Surrogate-model predictions for materials that may not exist:

We ran ML-r2SCAN on K7RaY2B15O30 (R32, No. 155) and found that its hole mass is 4 m_e.
When Na4GaCuHg2Te6 (I222, No. 23) is calculated with ML-r²SCAN+rVV10 (remark: without LO-TO splitting), the highest zone-center phonon is 222 cm⁻¹.
We ran ML-r2SCAN on amorphous W56B44 (remark: a learned potential made the glass) and found that its density is 15.4 g/cm³.
When Tl2GaAlTe4 (I-42m) is calculated with ML-HSE06, the electronic permittivity is 10.
When the Ga0.4375Al0.5625Sb/Ga0.6875In0.3125Sb heterojunction, (001) orientation, at the in-plane lattice constant of InP is calculated with ML-HSE06 + SOC (remark: this method failed a lab check), the hole barrier from the first layer into the second is -0.4 eV.
When AlAs/In0.25Ga0.75P on GaAs(110) is calculated with ML-HSE06 + SOC (remark: this method failed a lab check), the electron barrier from the first layer into the second is 0.1 eV.
We ran ML-r²SCAN+rVV10 on melt-quenched amorphous Ta2O5-BaO-Nb2O5 (30.5 mol% BaO and 2.5 mol% Nb2O5, balance Ta2O5) (remark: a learned potential made the glass) and found that its Young's modulus is 76 GPa.
We ran ML-HSE06 + SOC on the GaAs/Ga0.5625Al0.4375As heterojunction, (001) orientation, at the in-plane lattice constant of InP (remark: this method failed a lab check) and found that its electron barrier from the first layer into the second is 0.4 eV.
We ran ML-r2SCAN on InPd5As3 (Cmcm) and found that its shear modulus is 30 GPa.
When P_Si in BaSiF6 (R-3m, No. 166) (in the growth that favours it most) is calculated with ML-r²SCAN with HSE06 band edges (remark: further charges may be stable), the formation energy with Fermi level in mid gap is 0.4 eV.
We ran ML-r²SCAN+rVV10 on NiWO4 (P312, No. 149) and found that its estimated band gap is 2.1 eV.
We ran ML-r²SCAN+U and HSE06 on BaCa3Co2Si4O14 (Amm2) and found that its electronic permittivity is 2.9.